These calculated values have been blurred a little, so none is exact.

Approximate r2SCAN meta-GGA predicts the GB segregation energy at the energetically preferred site for Ca-doped hcp-Co at 450 K to be about -1.40 eV.
For the Li3Sb(111) [Fm-3m]/TeO2(100) [P4_12_12] heterointerface, the approximate r²SCAN+rVV10 with HSE06 band edges valence band offset (Li3Sb relative to TeO2) is about 2.96 eV.
The short answer is that the approximate HSE06 hybrid DFT (-/2-) double acceptor level above the valence band for Ge on C's site next to O on C's site in C (Fd-3m) is about 4.82 eV.
Q: What is the approximate r2SCAN meta-GGA energy of the substitutional solute in the first atomic layer on the Si side, relative to the primary interface site for Te in place of Ge or Si at the interface of Ge on Si(001) (1.69×10¹⁴ per cm²)? A: about 0.09 eV.
The table lists the approximate HSE06 hybrid DFT E_b for neutral defects (energy released on pairing) for La on Ca's site next to Na on Ca's site in CaF2 (Fm-3m) as 7.6 eV.
For a system consisting of the SrGa4(112) [I4/mmm]/MoP(10-10) [P-6m2] interface, the approximate r²SCAN+rVV10 interface separation energy is about 1.2 J m⁻².
